Surrogate-model predictions

| Formula | Space group | System | Functional | Result |
|---|---|---|---|---|
| monoclinic InGaZnO₄ | P2/m | Na–vacancy defect pair (NaZn–VO), an ordered alloy | surrogate DFT-HSE06 | binding energy (positive if they attract) (Na_Zn(-1) + v_O(+2) → Na_Zn–v_O(+1)) 0.87 eV |
| 3C-SiC | F4̄3m | F–Na defect pair (Fᵢ–Naᵢ) | ML-predicted DFT-HSE06 | binding energy (positive if they attract) (F_i(+1) + Na_i(+1) → F_i–Na_i(+2)) 0.09 eV |
| zincite (ZnO) | - | Al–Zn defect pair (Al_Zn–Znᵢ) | ML-estimated DFT-HSE06 | binding energy (positive if they attract) (Al_Zn(+1) + Zn_i(+2) → Al_Zn–Zn_i(+3)) -1.08 eV |
| baddeleyite (ZrO₂) | - | Li–O defect pair (Liᵢ–Oᵢ) | surrogate DFT-HSE06 | binding energy (positive if they attract) (Fermi level at mid-gap) 0.85 eV |
| zinc blende GaAs | - | S–Co defect pair (S_As–Coᵢ) | ML-DFT-HSE06 | binding energy (positive if they attract) (between neutral defects) 0.02 eV |
| 2H-WS₂ | - | La–Nb defect pair (LaW–NbW) | ML-predicted DFT-HSE06 | binding energy (positive if they attract) (La_W(+1) + Nb_W(-1) → La_W–Nb_W(0)) 0.67 eV |
| zinc blende BN | - | O–Ti defect pair (ON–TiB) | estimated DFT-HSE06 | binding energy (positive if they attract) (O_N(+1) + Ti_B(-1) → O_N–Ti_B(0)) 2.36 eV |
| baddeleyite-type HfO₂ | - | Cu–Li defect pair (Cuᵢ–Liᵢ) | estimated DFT-HSE06 | binding energy (positive if they attract) (Fermi level at the host's own trapped hole's level) -0.4 eV |
| beta-Ga2O3 | C2/m | Br on O's site next to interstitial O | ML-estimated DFT-HSE06 | binding energy (positive if they attract) (between neutral defects) 1.44 eV |
| hexagonal GaN | - | Cr–N defect pair (Crᵢ–Nᵢ) | ML-predicted DFT-HSE06 | binding energy (positive if they attract) (Cr_i(+1) + N_i(0) → Cr_i–N_i(+1)) 1.9 eV |
| cubic InP | F4̄3m | Lu–vacancy defect pair (LuIn–VP) | ML-estimated DFT-HSE06 | binding energy (positive if they attract) (Fermi level at the valence band's top) -0.01 eV |
| quartz (SiO₂) | P3₂21 | Al–N defect pair (Al_Si–Nᵢ) | ML-predicted DFT-HSE06 | binding energy (positive if they attract) (between neutral defects) 3.07 eV |
| alpha-Al₂O₃ | - | Hf–Li defect pair (HfAl–LiAl) | surrogate DFT-HSE06 | binding energy (positive if they attract) (between neutral defects) 6.54 eV |
| diamond cubic Si | - | B–F defect pair (BSi–FSi) | estimated DFT-HSE06 | binding energy (positive if they attract) (between neutral defects) 1.65 eV |
| zinc blende ZnS | F4̄3m | Mg–vacancy defect pair (MgZn–VS) | estimated DFT-HSE06 | binding energy (positive if they attract) (Fermi level at the valence band's top) 0.07 eV |
| 2H-WSe₂ | P6₃/mmc | S–vacancy defect pair (SSe–VW) | ML-estimated DFT-HSE06 | binding energy (positive if they attract) (S_Se(0) + v_W(-2) → S_Se–v_W(-2)) 0.37 eV |
| tetragonal HfSiO₄ | I4₁/amd | As–Re defect pair (AsHf–ReHf) | estimated DFT-HSE06 | binding energy (positive if they attract) (As_Hf(-1) + Re_Hf(-1) → As_Hf–Re_Hf(-2)) 0.33 eV |
| molybdenite (MoS₂) | P6₃/mmc | Re–Na defect pair (Re_Mo–Naᵢ) | surrogate DFT-HSE06 | binding energy (positive if they attract) (between neutral defects) -0.04 eV |